Neural-network predictions for real and hypothetical materials (not first-principles results)

TiGe3 [P21/m] | ML-r2SCAN | energy of formation: -0.22 eV/atom
calcium selenogallate (CaGa2Se4) [Fddd, orthorhombic], (013) surface plane | ML-BEEF-vdW, on RPBE's structures | adsorption energy of OH by BEEF-vdW: 0.39 eV